# Output of a DFT surrogate for materials that may not exist (not calculations)

[ML-r²SCAN+rVV10] Y2Mn2Te5 (yttrium manganese telluride) (P63/mmc, hexagonal): heat of formation = -1.11 eV per atom